Estimated by a model fitted to DFT

Within estimated r²SCAN+rVV10, Na (110) on top of rhenium diboride-structured ReB2 (10−10) (remark: this method has passed no lab check, and failed one on pairs that react) is found to have an interface separation energy of 1.99 J/m2.
Within estimated r²SCAN+rVV10, Pm-3n Mo3Si (110) grown on Pm-3m Ni3Si (110) is found to have a work of separation per unit area of 6.09 J/m2.
Pm-3m ThRh3(100) on I4/mcm Co2B(101) was studied in estimated r²SCAN+rVV10, where its work of separation per unit area equals 4.91 J/m2.
Within estimated r²SCAN+rVV10, C2/m CoGe (100) grown on P42/mnm FeGa3 (101) (remark: this method failed a lab check: work of separation) is found to have a work of separation per unit area of 3.07 J/m2.
Within estimated r²SCAN+rVV10, Fm-3m Al (111) grown on Pm-3m PbTiO3 (100) (remark: this method failed a lab check: work of separation) is found to have a work of separation per unit area of 1.44 J/m2.
Fd-3m ZnAl2O4 (110) grown on Pa-3 PtP2 (110) was studied in estimated r²SCAN+rVV10, where its work of separation per unit area equals 1.49 J/m2.
P42/mcm AgTaF6(001) on I41/amd YVO4(110) was studied in estimated r²SCAN+rVV10, where its work of separation per unit area equals 0.49 J/m2.
Within estimated r²SCAN+rVV10, F-43m InAs (111)A grown on F-43m BN (111)A is found to have a work of separation per unit area of 1.68 J/m2.
Within estimated r²SCAN+rVV10, P-4m2 HgCdTe2(100) [zincblende (110)] on F-43m BeTe(110) is found to have a work of separation per unit area of 0.17 J/m2.
Within estimated r²SCAN+rVV10, I41/amd Mg2NF (001) grown on Pm-3m CsPbBr3 (100) is found to have a work of separation per unit area of 0.69 J/m2.
Within estimated r²SCAN+rVV10, P63/mmc NiSb(10-11) on I4/mcm Ta2Si(101) is found to have a work of separation per unit area of 3.47 J/m2.
P63/mmc Tb (10-10) grown on P-6m2 NbN (10-10) was studied in estimated r²SCAN+rVV10, where its work of separation per unit area equals 3.31 J/m2.
I4/m Ti4O5(101) on F-43m GaP(111)A was studied in estimated r²SCAN+rVV10 (remark: this method failed a lab check: work of separation), where its work of separation per unit area equals 2.67 J/m2.
Within estimated r²SCAN+rVV10, I41md NbP (103) grown on Pm-3m Sr3BiN (110) (remark: this method failed a lab check: work of separation) is found to have a work of separation per unit area of 1.11 J/m2.
P-3m1 TiSe2 (0001) grown on Pnma LaYO3 (001) was studied in estimated r²SCAN+rVV10 (remark: this method failed a lab check: work of separation), where its work of separation per unit area equals 0.6 J/m2.
Within estimated r²SCAN+rVV10, Pm-3m PrCd (111) grown on Cmc21 Zn2PN3 (100) (remark: this method failed a lab check: work of separation) is found to have a work of separation per unit area of 1.86 J/m2.
Pm-3m ThTe (100) grown on P4/nmm WO3 (001) was studied in estimated r²SCAN+rVV10 (remark: this method failed a lab check: work of separation), where its work of separation per unit area equals 3.94 J/m2.
Pn-3m SiC2N4(100) on P21/c Ag2SiS3(001) was studied in estimated r²SCAN+rVV10, where its work of separation per unit area equals 0.41 J/m2.
Within estimated r²SCAN+rVV10, Pnma BaCeO3 (001) grown on Fm-3m CaSe (100) is found to have a work of separation per unit area of 0.79 J/m2.
I41/amd YSi2 (103) grown on P63/mmc VP (10-10) was studied in estimated r²SCAN+rVV10, where its work of separation per unit area equals 1.74 J/m2.
F-43m GaAs (111)B grown on P-3m1 CaCd2Sb2 (0001) was studied in estimated r²SCAN+rVV10, where its work of separation per unit area equals 1.11 J/m2.
Within estimated r²SCAN+rVV10, P63/mmc Na3P(0001) on P-3m1 Ba5Ta4O15(0001) is found to have a work of separation per unit area of 1 J/m2.
I4/mmm HfH2(112) on R-3m B(01-12) was studied in estimated r²SCAN+rVV10 (remark: this method failed a lab check: work of separation), where its work of separation per unit area equals 3.21 J/m2.
Pbcn V2C(010) on Pnma YAlO3(110) was studied in estimated r²SCAN+rVV10 (remark: this method failed a lab check: work of separation), where its work of separation per unit area equals 2.53 J/m2.